* Ga4SiO8 in #12, interstitial hydrogen: an ML model of the study of a defect (r2SCAN, against HSE06's band edges) (remark: further charges may be stable) E_form (mid-gap Fermi level, growth conditions favoring the defect) 0.26 eV